Estimates, from a fitted model

For each compound: ML-estimated melting point [kelvins]; ML-estimated thermal conductivity [W/(cm K)]; ML-estimated formation enthalpy [eV/atom]; ML-estimated hardness [GPa]; ML-estimated bulk modulus B [GPa]
Mn0.22Ge0.78F2 | 580 0.0125 -2.33 1.89 28
Cs2ZnI4 | 740 0.00478 -1.40 0.447 9
ZrBr5 | 570 0.0084 -1.42 0.73 9
ZnGeSb2 | 770 0.074 -0.08 4.04 57
Li3CeBr6 | 810 0.0076 -1.98 0.92 22
ClHo2NaO6Se | 1400 0.0169 -2.58 3.62 75
TeCl | 450 0.0114 -0.36 0.70 16
CrAu | 1700 0.418 -0.06 2.70 140
ScFe | 1500 0.216 -0.16 2.98 100
As2GaH9 | 290 0.0238 0.08 1.27 9
CaF3K | 1400 0.0444 -3.74 0.90 50
orthorhombic Zn3Sb2O6 (Pbam) | 1200 0.0204 -1.63 3.65 53
LaSc0.8Bi0.2O3 | 2200 0.0216 -3.58 7.1 160
CsBaSnBr2Cl3 | 790 0.00379 -1.97 0.68 16
Cs2NaBr3 | 820 0.0056 -2.02 0.212 15
LiLaF4 | 1200 0.0414 -4.07 2.47 77
Ge11Ga10 | 520 0.131 -0.02 3.51 61
Rb2K9PbBi3Cl24 | 770 0.00435 -1.71 0.61 16
europium trihydride | 960 0.0491 -0.55 3.64 40
Fm-3m In0.27Sn0.73Te | 950 0.0420 -0.31 0.63 37
K3OsC4N4O2 | 690 0.0142 -0.60 2.03 17
K3PrBr6 | 910 0.0067 -2.13 0.394 14
orthorhombic Sc4Bi2O9 (Pbam) | 1800 0.0298 -2.96 7.6 120
NbAg3 | 1400 0.408 0.17 2.02 130
LaO | 2700 0.428 -3.13 5.0 130
Ta3Sn2Te5 | 1400 0.0455 -0.44 2.00 55
CdEr2O4 | 2100 0.0372 -3.18 6.6 140
Ga2Ni3Se2 | 1000 0.093 -0.46 3.57 80
Ti6C5 | 3000 0.381 -0.96 19.5 230
HfMg2 | 1300 0.241 -0.01 2.77 64
Sr2N0.9O0.1Cl | 1600 0.0207 -1.80 3.32 56